Predictions of a model fitted to DFT (not simulated directly):

Calculations on Ba4Sr8Ti (R-3m) with ML-DFT (r2SCAN) yield a negative of the ratio of the real to the imaginary part of the permittivity at 633 nm of 0.90.

With ML-DFT (r2SCAN), we obtain for MoNi$_{2}$Au (#123) a negative of the ratio of the real to the imaginary part of the permittivity at 633 nm of 0.25.

Calculations on Ca$_{2}$Mg$_{2}$Cu$_{17}$Ag$_{5}$ (#166) with ML-DFT (r2SCAN) yield a negative of the ratio of the real to the imaginary part of the permittivity at 633 nm of 1.52.

Calculations on Y$_{3}$Cu$_{6}$Sn$_{8}$Bi$_{6}$Rh$_{3}$ (#11) with ML-r2SCAN+rVV10 yield a negative of the ratio of the real to the imaginary part of the permittivity at 633 nm of 0.14.

Calculations on Sr$_{2}$Au$_{3}$Al (#69) with ML-DFT (r2SCAN) yield a negative of the ratio of the real to the imaginary part of the permittivity at 633 nm of 0.68.

With ML-DFT (r2SCAN), we obtain for Sc$_{2}$PtSb (#123) a negative of the ratio of the real to the imaginary part of the permittivity at 633 nm of 0.03.

With ML-DFT (r2SCAN), we obtain for Ca4La9Y2Pd9 (Pbam) a negative of the ratio of the real to the imaginary part of the permittivity at 633 nm of 0.42.

Calculations on HfGa$_{3}$ (#221) with ML-DFT (r2SCAN) yield a negative of the ratio of the real to the imaginary part of the permittivity at 633 nm of 0.54.